Estimates for ideal, clean interfaces

crystal & functional & remark & work of interfacial separation [J/m^2] \\
\hline
TiCoSb (110) [F-43m]/Lu2Ti2O7 (110) [Fd-3m] interface & ML-r2SCAN+rVV10 & - & 1.24 \\
YCu5 (10-10) [P6/mmm]/AgTaF6 (001) [P42/mcm] interface & ML-r2SCAN+rVV10 & this method failed a lab check: work of separation & 1.71 \\
InGaP2 (001) [P-4m2] [zincblende (100)]/FeP2 (101) [Pnnm] interface & ML-r2SCAN+rVV10 & - & 1.95 \\
Si3Ge (112) [P-4m2] [diamond structure (110)]/Bi2In4S9 (001) [P21/m] interface & ML-r2SCAN+rVV10 & - & 1.71 \\
PtCoO2 (0001) [R-3m]/SrP (10-10) [P-62m] interface & ML-r2SCAN+rVV10 & this method failed a lab check: work of separation & 3.7 \\
Im-3m Cr(100) on Fm-3m Cu(111) & ML-r2SCAN+rVV10 & - & 2.85 \\
Tm (0001) [P63/mmc]/Ta4AlC3 (0001) [P63/mmc] interface & ML-r2SCAN+rVV10 & - & 3.55 \\
YMg (100) [Pm-3m]/CdCN2 (01-12) [R-3m] interface & ML-r2SCAN+rVV10 & this method failed a lab check: work of separation & 2.35 \\
TbHg (100) [Pm-3m]/HfGe2 (010) [Cmcm] interface & ML-r2SCAN+rVV10 & - & 3.12 \\
TmIn3 (110) [Pm-3m]/Ge (110) [Fd-3m] interface & ML-r2SCAN+rVV10 & this method failed a lab check: work of separation & 1.88 \\
Fm-3m TiC(100) on I4/mmm TiAl3(001) & ML-r2SCAN+rVV10 & - & 2.91 \\
Pd (111) [Fm-3m]/Tl (10-10) [P63/mmc] interface & ML-r2SCAN+rVV10 & - & 2.53 \\
ScNiBi (110) [F-43m]/Na2PtO2 (001) [Immm] interface & ML-r2SCAN+rVV10 & - & 1.03 \\
Ti5Al2C3 (0001) [R-3m]/MnIr (101) [P4/mmm] interface & ML-r2SCAN+rVV10 & - & 4.66 \\
NbSb2 (20-1) [C2/m]/ZnSiN2 (010) [Pna21] interface & ML-r2SCAN+rVV10 & this method failed a lab check: work of separation & 0.97 \\
ZrH2 (101) [I4/mmm]/K (100) [Im-3m] interface & ML-r2SCAN+rVV10 & - & 0.46 \\